Machine-learning estimates, not calculations

wurtzite BeO, Hf interstitial migration, q = +4; ML-hybrid DFT (HSE06); migration barrier 2.7 eV
Ga2O3 (space group C2/m), P migration by the vacancy mechanism, β-phase, on O's site, paired with a vacancy of O, charge -1; estimated hybrid DFT (HSE06); migration barrier 3.89 eV
monoclinic ZrO2, I interstitial migration, q = +1; surrogate DFT (r2SCAN); migration barrier 1.83 eV
zircon-type ZrSiO4, N interstitial migration, q = +1; ML-estimated hybrid DFT (HSE06); migration barrier 2.08 eV
fluorite-type NiSi2, migration of the Ge(Ni)–v(Ni) pair; ML-predicted DFT (r2SCAN); migration barrier 3.2 eV
garnet Y3Al5O12, W interstitial migration, q = +3; ML-estimated DFT (r2SCAN); migration barrier 1.44 eV
HfO2 (space group P21/c), N migration by the vacancy mechanism, monoclinic, on O's site, paired with a vacancy of O, charge -1; ML-DFT (r2SCAN); migration barrier 3.09 eV
4H-SiC, Ru interstitial migration, q = +3; estimated DFT (r2SCAN); migration barrier 2.6 eV
wurtzite ZnO, N interstitial migration, q = -1; ML-predicted DFT (r2SCAN); migration barrier 1.58 eV
zincblende AlAs, Br interstitial migration, q = +3; ML-predicted DFT (r2SCAN); migration barrier 1.66 eV